Machine-learning estimates, not calculations

ML-predicted r2SCAN+rVV10 gives a pyrochlore Bi<sub>2</sub>Ir<sub>2</sub>O<sub>7</sub> (111)/A15 Nb<sub>3</sub>Au (111) junction an ideal work of separation of 4.5 J/m2.
ML-predicted r2SCAN+rVV10 predicts that a marcasite-type NiSb<sub>2</sub> (101)/CsCl-type NdCd (111) junction has an ideal work of separation of 2.21 J/m2.
ML-predicted r2SCAN+rVV10 predicts that a rhombohedral InGaZnO<sub>4</sub> (11-20)/orthorhombic GeS (100) junction has an ideal work of separation of 0.72 J/m2.
ML-predicted r2SCAN+rVV10 gives Rh (111)/SiC (11−20) (4H structure) (remark: this method failed its lab check) an ideal work of separation of 3.84 J/m2.